This document contains no calculations or measurements, only machine-learned estimates of what each named method would give. Some random noise has been added.

The value we adopt for the ML-estimated r2SCAN segregation energy (best interface site versus semiconductor bulk, negative values favour pile-up) of the amorphous Al2Hf2O7/Si(001) interface with an extra S atom between lattice sites (remark: an idealized interface; a learned potential made the glass) is -2.75 eV.
The short answer is that the ML-estimated r2SCAN dopant segregation energy (positive if the dopant prefers the semiconductor interior to every interface site) for an interface between ZrCr2 and Si(001) containing N on a host lattice site (remark: an idealized interface) is -3.4 eV.
We consider Na at an interstitial site sitting between the NiSb film and the SiGe(001) surface (remark: an idealized interface), for which the ML-estimated r2SCAN bulk-to-interface transfer energy (dopant energy at the best interface site minus that in the semiconductor) is about -2.37 eV.
The entry for an interstitial Zr atom at the interface that Ge(001) forms with Zr (remark: an idealized interface) records the ML-estimated r2SCAN interface segregation energy (referenced to the dopant inside the semiconductor, negative if the best interface site attracts it) as -4.25 eV.
Density functional theory with ML-estimated r2SCAN puts the minimum segregation energy (interface minus semiconductor interior, at the most favourable site) for a single Co interstitial at an interface site in the In (body-centred tetragonal)/Ge(111) stack (remark: an idealized interface) at -2.3 eV.
The table lists the ML-estimated r2SCAN interface segregation energy (referenced to the dopant inside the semiconductor, negative if the best interface site attracts it) for an extra Mn atom between lattice sites at the boundary between SiGe(001) and a film of Ru (remark: an idealized interface) as about -2.6 eV.
When an interface between Ti and Si(001) containing As occupying one Si site (remark: an idealized interface) is treated with ML-estimated r2SCAN, the bulk-to-interface transfer energy (dopant energy at the best interface site minus that in the semiconductor) is -1.1 eV.
For the In-on-Si substitution at the interface that Si(111) forms with NbGe2 (CrSi2 type) (remark: an idealized interface), the ML-estimated r2SCAN best-site segregation energy (interface minus semiconductor interior) is -1.3 eV.
ML-estimated r2SCAN solute segregation energy (energy with the dopant at its preferred interface site less that with it in the semiconductor) for a substitutional N atom at an interface site in the NbSi2 (CrSi2 type)/Ge(110) stack (remark: an idealized interface): -2.4 eV.
Question: For Cr at an interstitial site at the Si(111) face beneath a layer of Li (remark: an idealized interface), what is the segregation energy in ML-estimated r2SCAN? Answer: about -0.38 eV.
At the ML-estimated r2SCAN level, the dopant segregation energy (positive if the dopant prefers the semiconductor interior to every interface site) for the P_Si substitutional defect at the buried interface of amorphous Hf0.7Al0.3O1.59N0.18-covered SiGe(001) (remark: an idealized interface; a learned potential made the glass) is -0.4 eV.
For one vanadium atom in an interstitial position at the Si(001) face beneath a layer of amorphous Al0.6Si0.4O1.7 (remark: an idealized interface; a learned potential made the glass), we find the ML-estimated r2SCAN interface segregation energy to be about 0.07 eV.
We report the ML-estimated r2SCAN minimum segregation energy (interface minus semiconductor interior, at the most favourable site) for Na at an interstitial site at the interface between Sn and SiGe(001) (remark: an idealized interface) as about -1.56 eV.
Based on ML-estimated r2SCAN, the segregation energy per dopant atom for substitutional Ge located at the Si(001)/VN (rock salt) boundary (remark: an idealized interface) is estimated at -0.04 eV.
